Estimated by a model fitted to DFT

C on O's site next to W on Hf's site in HfO2 in Pca21 was studied in ML-HSE06, where its binding energy associated with C_O(-1) + W_Hf(+1) → C_O–W_Hf(0) equals 2.78 eV.
The 1NN complex of the Mn-on-C substitution with Al on the C sublattice in 3C-SiC was studied in ML-predicted HSE06 (remark: shallow levels aren't counted), where its CBM-referenced depth of ε(+1/0) equals 0.92 eV.
Ni migration by the interstitial mechanism in GaN in P63mc (wurtzite, charge +1) was studied in ML-predicted r2SCAN, where its migration barrier equals 0.83 eV.